# Estimates from a network trained on simulations for materials that may not exist

Q: What does ML-r2SCAN give for Fe2ZrLa [P4/mmm]?
A: The lowest plasmon is 12.9 eV.

Q: What does ML-r2SCAN give for PdFeNb14 [Cmmm]?
A: The lowest plasmon is 11.3 eV.

Task: estimate the ML-r2SCAN result for Al7Y2Ru [P4/mnc].
Answer: lowest plasmon 15.3 eV

Task: estimate the ML-r2SCAN result for ZnNi2Y3 [P4/mmm].
Answer: lowest plasmon 12.6 eV

Task: estimate the ML-r2SCAN result for BiZr3P2 [I4/mcm].
Answer: lowest plasmon 18.2 eV

Task: estimate the ML-r2SCAN result for InAg4Hf [C2/m].
Answer: lowest plasmon 10.3 eV

Task: estimate the ML-r2SCAN+rVV10 result for Mn2Co3HgAs3F3 [R-3m].
Answer: lowest plasmon 14.5 eV

Q: What does ML-r2SCAN give for Mg9Hf6Y5 [I4/mmm]?
A: The lowest plasmon is 13.1 eV.